orthorhombic GeS2 (germanium(IV) sulfide) in No. 72, (321) slab, from the bulk band edges by ML-DFT-HSE06 -> IP 7.0 eV
(001) triclinic Ti6NiO13 surface in No. 2, from the bulk band edges by ML-DFT-HSE06 -> IP 7.3 eV
orthorhombic Hg(OH)F (mercury(II) hydroxide fluoride) in No. 19, (101) slab, from the bulk band edges by ML-DFT-r2SCAN -> IP 7.0 eV
Al2(CN2)3 in R-3c, (10-11) surface, from the bulk band edges by ML-DFT-HSE06 -> IP 8.4 eV
(110) orthorhombic Co2GeO5 surface in No. 58, from the bulk band edges by ML-DFT-HSE06 -> IP 9.1 eV
(10-2) triclinic HfCaGeO5 surface in No. 2, from the bulk band edges by ML-DFT-r2SCAN -> IP 7.5 eV
(10-14) rhombohedral ZrY2CaO6 surface in No. 148, from the bulk band edges by ML-DFT-r2SCAN -> IP 6.4 eV
(102) monoclinic ZnCa7Sb6 surface in No. 6, from the bulk band edges by ML-DFT-HSE06 -> IP 3.8 eV
(010) monoclinic TiMnO4 surface in No. 12, from the bulk band edges by ML-DFT-HSE06 -> IP 8.1 eV
(20-1) monoclinic Bi2In6CrAl3S18 surface in No. 15, from the bulk band edges by ML-DFT-HSE06 -> IP 6.7 eV
TlCdF3 in Pm-3m, (210) surface, from the bulk band edges by ML-DFT-HSE06 -> IP 7.3 eV
Mo(PO4)F in C2/c, (110) surface, from the bulk band edges by ML-r²SCAN+U -> IP 7.8 eV